Estimates, from a fitted model

# ML-estimated bulk modulus [GPa]; ML-estimated volume per atom [Å³ per atom]
MgTi2N: 131 14.20
C3 Co7: 239 9.25
Tm6 V23: 108 16.78
Sb1 Ti8: 108 17.76
Li0.04Ag0.96GaTe2: 40.8 29.6
chlorine monoxide: 6.7 21.2
Nb5 Ni3: 212 15.24
Ag1 Sm1 Te2: 45.4 29.4
Er2GaNi2 (Cmmm): 92 18.30
Cl9 Co1 Re1: 11.9 25.4
CsCuBr0.6Cl2.4: 15.5 28.0
C3 Gd1 Ru1: 160 12.64
Li3CrF6: 56 10.13
Dy1 O3 Ti1: 168 11.59
Mn3 Nb2 O8: 150 11.61
P1 Se1 Tm1: 88 20.6
LaFe2Al9: 95 16.87
YPd3P0.022B0.418: 149 15.92
Al23Y6C: 83 18.70
As3 Cu1 Sn2: 63 25.3
Ga0.96Sn0.04O: 113 14.25
Sc0.93Hf0.07F3.3: 67 15.76
Pt3 S10 Zr2: 41.2 20.3
Al14.14V2I6.06: 39.3 23.3